Output of a DFT surrogate for real and hypothetical materials (not calculations).

cubic TaC(100)/rhombohedral Pt$_{3}$Te$_{4}$(0001) junction by ML-r²SCAN+rVV10 -> smallest cross-interface atomic separation 2.9 Å
Zn2MnSnO6 (space group P1) by ML-r²SCAN+U shifted to the HSE06 gap -> Abbe number (ν$_{d}$) 12
Ba$_{2}$UBe$_{2}$S$_{8}$ (space group P4$_{2}$/nmc) by ML-r²SCAN+rVV10 shifted to the HSE06 gap -> estimated absorption edge offset above E$_{g}$ 0.21 eV
Cu$_{3}$Te$_{2}$S (space group P3m1) by ML-r²SCAN+rVV10 -> zero-point energy 27 meV per atom
YCoAs$_{2}$ (space group Cmcm) by ML-r2SCAN -> volume-normalized absorption cross section of a small nanosphere in water (700–1350 nm) 6.1 μm²/μm³
NdVO$_{4}$ (space group C2) by ML-r²SCAN shifted to the HSE06 gap with spin–orbit coupling -> lowest photon energy with direct absorption coefficient α$_{dir}$ ≥ 1 μm⁻¹ 4.7 eV
Bi$_{2}$Te$_{2}$S (space group R$\bar{3}$m), at 300 K by ML-r²SCAN+rVV10 -> lattice thermal conductivity κ$_{l}$ in the c direction 0.8 W/(m·K)
cubic ScF$_{3}$(110)/cubic ZnS(111)B junction, lattice match 2 by ML-r²SCAN+rVV10 -> smallest cross-interface atomic separation 2.0 Å
La4Sb3H3 (space group I-43d) by ML-r2SCAN -> maximum longitudinal piezoelectric coefficient d$_{33}$* 4 pC/N
GeAs$_{4}$Te$_{6}$S (space group P$\bar{3}$m1) by ML-r²SCAN+rVV10 -> Poisson coefficient 0.22
La$_{8}$NiAu$_{2}$ (space group C2/m) by ML-r2SCAN -> Young modulus 39 GPa
CuRu$_{2}$Te$_{4}$ (space group C2/m) by ML-r2SCAN -> ε$_{2}$ at 633 nm 19
Ca2VO4Cl (space group Pbcm) by ML-r2SCAN -> highest polar LO phonon frequency 952 cm^-1
K$_{2}$PdAs$_{2}$S$_{5}$ (space group Cmcm) by ML-r²SCAN shifted to the HSE06 gap -> estimated absorption edge offset above E$_{g}$ 0.34 eV
LuMgAlH$_{7}$ (space group Ccce) by ML-r²SCAN+rVV10 -> V/N 9.2 Å³/atom
AgLuZrSe$_{4}$ (space group Imma), at 300 K by ML-r²SCAN+rVV10 -> phonon thermal conductivity κ$_{ph}$ in grains of size 100 nm 1.1 W/(m·K)